compound & theory & remark & result \\
\hline
In0.6875Al0.3125P/MgS0.3125Se0.6875 on AlAs0.6875Sb0.3125(001) & ML-HSE06 + SOC & this method failed a lab check & barrier height for electrons going from In₀.₆₈₇₅Al₀.₃₁₂₅P to MgS₀.₃₁₂₅Se₀.₆₈₇₅ 0.28 eV \\
AlAs/Al0.25Ga0.75As0.5Sb0.5 on Ge(001) & ML-HSE06 + SOC & this method failed a lab check & barrier height for electrons going from AlAs to Al₀.₂₅Ga₀.₇₅As₀.₅Sb₀.₅ 0.28 eV \\
In₀.₂₅Al₀.₇₅Sb–GaAs₀.₀₆₂₅Sb₀.₉₃₇₅ heterointerface (substrate: GaSb(001)) & ML-HSE06 + SOC & this method failed a lab check & barrier height for electrons going from In₀.₂₅Al₀.₇₅Sb to GaAs₀.₀₆₂₅Sb₀.₉₃₇₅ -0.53 eV \\
InAs0.1875P0.8125/In0.4375Al0.5625P0.625Sb0.375 on InP(001) & ML-HSE06 + SOC & this method failed a lab check & barrier height for electrons going from InAs₀.₁₈₇₅P₀.₈₁₂₅ to In₀.₄₃₇₅Al₀.₅₆₂₅P₀.₆₂₅Sb₀.₃₇₅ 0.67 eV \\
GaAs₀.₆₈₇₅Sb₀.₃₁₂₅–Al₀.₁₂₅Ga₀.₈₇₅As heterointerface (substrate: GaAs(001)) & ML-HSE06 + SOC & this method failed a lab check & barrier height for electrons going from GaAs₀.₆₈₇₅Sb₀.₃₁₂₅ to Al₀.₁₂₅Ga₀.₈₇₅As 0.00 eV \\
Al₀.₀₆₂₅Ga₀.₉₃₇₅As–In₀.₁₈₇₅Ga₀.₈₁₂₅As heterointerface (substrate: GaAs(001)) & ML-HSE06 + SOC & this method failed a lab check & barrier height for electrons going from Al₀.₀₆₂₅Ga₀.₉₃₇₅As to In₀.₁₈₇₅Ga₀.₈₁₂₅As -0.23 eV \\
InAs–Al₀.₁₈₇₅Ga₀.₈₁₂₅As₀.₉₃₇₅Sb₀.₀₆₂₅ heterointerface (substrate: InAs(110)) & ML-HSE06 + SOC & this method failed a lab check & barrier height for electrons going from InAs to Al₀.₁₈₇₅Ga₀.₈₁₂₅As₀.₉₃₇₅Sb₀.₀₆₂₅ 0.11 eV \\
GaAs–In₀.₇₅Al₀.₂₅As heterointerface (substrate: In₀.₂₅Al₀.₇₅As(001)) & ML-HSE06 + SOC & this method failed a lab check & barrier height for electrons going from GaAs to In₀.₇₅Al₀.₂₅As -0.14 eV \\
AlAs0.5625P0.4375/In0.8125Al0.1875As on GaAs(110) & ML-HSE06 + SOC & this method failed a lab check & barrier height for electrons going from AlAs₀.₅₆₂₅P₀.₄₃₇₅ to In₀.₈₁₂₅Al₀.₁₈₇₅As -0.32 eV \\
Al₀.₁₂₅Ga₀.₈₇₅N–ZnO heterointerface (substrate: AlN(0001)) & ML-HSE06 + SOC & this method failed a lab check & barrier height for electrons going from Al₀.₁₂₅Ga₀.₈₇₅N to ZnO -0.60 eV \\
InAs/Zn0.875Mg0.125S0.375Te0.625 on InP(001) & ML-HSE06 + SOC & this method failed a lab check & barrier height for electrons going from InAs to Zn₀.₈₇₅Mg₀.₁₂₅S₀.₃₇₅Te₀.₆₂₅ 1.13 eV \\
In₀.₁₂₅Al₀.₈₇₅As₀.₅P₀.₅–Hg₀.₃₁₂₅Zn₀.₆₈₇₅Se heterointerface (substrate: GaAs(001)) & ML-HSE06 + SOC & this method failed a lab check & barrier height for electrons going from In₀.₁₂₅Al₀.₈₇₅As₀.₅P₀.₅ to Hg₀.₃₁₂₅Zn₀.₆₈₇₅Se -0.66 eV \\
In₀.₉₃₇₅Al₀.₀₆₂₅As₀.₈₇₅Sb₀.₁₂₅–In₀.₀₆₂₅Ga₀.₉₃₇₅Sb heterointerface (substrate: GaSb(001)) & ML-HSE06 + SOC & this method failed a lab check & barrier height for electrons going from In₀.₉₃₇₅Al₀.₀₆₂₅As₀.₈₇₅Sb₀.₁₂₅ to In₀.₀₆₂₅Ga₀.₉₃₇₅Sb 0.75 eV \\
Si₀.₃₄₃₇₅Ge₀.₆₅₆₂₅–Si₀.₇₅Ge₀.₂₅ heterointerface (substrate: Si₀.₆₈₇₅Ge₀.₃₁₂₅(001)) & ML-HSE06 + SOC & this method failed a lab check & barrier height for electrons going from Si₀.₃₄₃₇₅Ge₀.₆₅₆₂₅ to Si₀.₇₅Ge₀.₂₅ -0.23 eV \\
GaAs–In₀.₁₂₅Al₀.₆₈₇₅Ga₀.₁₈₇₅As₀.₇₅Sb₀.₂₅ heterointerface (substrate: InP(001)) & ML-HSE06 + SOC & this method failed a lab check & barrier height for electrons going from GaAs to In₀.₁₂₅Al₀.₆₈₇₅Ga₀.₁₈₇₅As₀.₇₅Sb₀.₂₅ 0.65 eV \\
In0.625Ga0.375As0.25P0.75/AlAs0.625Sb0.375 on GaAs(110) & ML-HSE06 + SOC & this method failed a lab check & barrier height for electrons going from In₀.₆₂₅Ga₀.₃₇₅As₀.₂₅P₀.₇₅ to AlAs₀.₆₂₅Sb₀.₃₇₅ -0.03 eV \\
Al0.1875Ga0.8125N/ZnO on ZnO(10−10) & ML-HSE06 + SOC & this method failed a lab check & barrier height for electrons going from Al₀.₁₈₇₅Ga₀.₈₁₂₅N to ZnO -0.49 eV \\
In₀.₂₅Ga₀.₇₅As₀.₀₆₂₅P₀.₉₃₇₅–Hg₀.₃₇₅Mg₀.₆₂₅Se heterointerface (substrate: GaAs(001)) & ML-HSE06 + SOC & this method failed a lab check & barrier height for electrons going from In₀.₂₅Ga₀.₇₅As₀.₀₆₂₅P₀.₉₃₇₅ to Hg₀.₃₇₅Mg₀.₆₂₅Se -0.71 eV \\
In0.0625Al0.4375Ga0.5As0.6875Sb0.3125/In0.1875Ga0.8125As on GaSb(001) & ML-HSE06 + SOC & this method failed a lab check & barrier height for electrons going from In₀.₀₆₂₅Al₀.₄₃₇₅Ga₀.₅As₀.₆₈₇₅Sb₀.₃₁₂₅ to In₀.₁₈₇₅Ga₀.₈₁₂₅As -0.61 eV \\
In₀.₃₇₅Al₀.₆₂₅As–AlSb heterointerface (substrate: InP(001)) & ML-HSE06 + SOC & this method failed a lab check & barrier height for electrons going from In₀.₃₇₅Al₀.₆₂₅As to AlSb 0.21 eV \\
AlAs₀.₅P₀.₅–GaSb heterointerface (substrate: In₀.₂₇₅Al₀.₇₂₅As(001)) & ML-HSE06 + SOC & this method failed a lab check & barrier height for electrons going from AlAs₀.₅P₀.₅ to GaSb 0.48 eV \\
In₀.₇₅Ga₀.₂₅As₀.₅P₀.₅–GaP₀.₂₅Sb₀.₇₅ heterointerface (substrate: GaSb(001)) & ML-HSE06 + SOC & this method failed a lab check & barrier height for electrons going from In₀.₇₅Ga₀.₂₅As₀.₅P₀.₅ to GaP₀.₂₅Sb₀.₇₅ 0.43 eV \\
GaAs₀.₈₇₅Sb₀.₁₂₅–AlAs heterointerface (substrate: InP(001)) & ML-HSE06 + SOC & this method failed a lab check & barrier height for electrons going from GaAs₀.₈₇₅Sb₀.₁₂₅ to AlAs 0.39 eV \\
In₀.₅Al₀.₁₈₇₅Ga₀.₃₁₂₅As–In₀.₂₅Al₀.₇₅As heterointerface (substrate: GaAs(001)) & ML-HSE06 + SOC & this method failed a lab check & barrier height for electrons going from In₀.₅Al₀.₁₈₇₅Ga₀.₃₁₂₅As to In₀.₂₅Al₀.₇₅As 0.39 eV \\
In₀.₆₂₅Ga₀.₃₇₅As–Al₀.₉₃₇₅Ga₀.₀₆₂₅Sb heterointerface (substrate: In₀.₇₅Ga₀.₂₅P(110)) & ML-HSE06 + SOC & this method failed a lab check & barrier height for electrons going from In₀.₆₂₅Ga₀.₃₇₅As to Al₀.₉₃₇₅Ga₀.₀₆₂₅Sb 0.50 eV \\
In₀.₇₅Ga₀.₂₅As–AlP₀.₃₇₅Sb₀.₆₂₅ heterointerface (substrate: Si₀.₁₂₅Ge₀.₈₇₅(001)) & ML-HSE06 + SOC & this method failed a lab check & barrier height for electrons going from In₀.₇₅Ga₀.₂₅As to AlP₀.₃₇₅Sb₀.₆₂₅ 0.53 eV \\
AlAs0.875P0.125/ZnS0.375Se0.625 on GaAs0.1875P0.8125(001) & ML-HSE06 + SOC & this method failed a lab check & barrier height for electrons going from AlAs₀.₈₇₅P₀.₁₂₅ to ZnS₀.₃₇₅Se₀.₆₂₅ 0.22 eV \\
GaAs₀.₉₃₇₅P₀.₀₆₂₅–In₀.₈₁₂₅Ga₀.₁₈₇₅P heterointerface (substrate: GaAs₀.₂₅P₀.₇₅(110)) & ML-HSE06 + SOC & this method failed a lab check & barrier height for electrons going from GaAs₀.₉₃₇₅P₀.₀₆₂₅ to In₀.₈₁₂₅Ga₀.₁₈₇₅P -0.33 eV \\
In₀.₁₂₅Al₀.₆₈₇₅Ga₀.₁₈₇₅As₀.₅₆₂₅P₀.₄₃₇₅–In₀.₅₆₂₅Al₀.₄₃₇₅P heterointerface (substrate: Al₀.₉₃₇₅Ga₀.₀₆₂₅As(001)) & ML-HSE06 + SOC & this method failed a lab check & barrier height for electrons going from In₀.₁₂₅Al₀.₆₈₇₅Ga₀.₁₈₇₅As₀.₅₆₂₅P₀.₄₃₇₅ to In₀.₅₆₂₅Al₀.₄₃₇₅P 0.07 eV \\
Al₀.₅Ga₀.₅P–Si₀.₇₅Ge₀.₂₅ heterointerface (substrate: Ge(110)) & ML-HSE06 + SOC & this method failed a lab check & barrier height for electrons going from Al₀.₅Ga₀.₅P to Si₀.₇₅Ge₀.₂₅ -0.27 eV \\
CdS₀.₈₁₂₅Se₀.₁₈₇₅–In₀.₂₅Al₀.₅₆₂₅Ga₀.₁₈₇₅As₀.₂₅Sb₀.₇₅ heterointerface (substrate: InP(001)) & ML-HSE06 + SOC & this method failed a lab check & barrier height for electrons going from CdS₀.₈₁₂₅Se₀.₁₈₇₅ to In₀.₂₅Al₀.₅₆₂₅Ga₀.₁₈₇₅As₀.₂₅Sb₀.₇₅ 0.99 eV \\
In0.125Al0.4375Ga0.4375P/AlAs0.875P0.125 on Al0.5Ga0.5P(001) & ML-HSE06 + SOC & this method failed a lab check & barrier height for electrons going from In₀.₁₂₅Al₀.₄₃₇₅Ga₀.₄₃₇₅P to AlAs₀.₈₇₅P₀.₁₂₅ -0.23 eV \\